Estimated by a model fitted to DFT

RuO2(110)/Ta2O5(111) was studied in ML-predicted r2SCAN+rVV10 (remark: this method failed a lab check: work of separation), where its separation work equals 0.92 J m⁻².